Surrogate-model predictions

Compound & Theory & Remark & Work per unit area to separate the interface into two free surfaces [J m⁻²] \\
\hline
Pm-3m SrTl(100) on Fm-3m Co2MnAl(111) & ML-estimated r2SCAN+rVV10 & - & 2.63 \\
hexagonal Pd$_{2}$Si(11$\bar{2}$1) grown on hexagonal Cr$_{2}$AlC(0001) & ML-estimated r2SCAN+rVV10 & - & 4.28 \\
cubic TbMg(110) grown on triclinic CaGe$_{2}$O$_{5}$(10$\bar{1}$) & ML-estimated r2SCAN+rVV10 & this method failed a lab check: work of separation & 3.48 \\
hexagonal AuSn(10$\bar{1}$1) grown on tetragonal MgF$_{2}$(100) & ML-estimated r2SCAN+rVV10 & this method failed a lab check: work of separation & 0.31 \\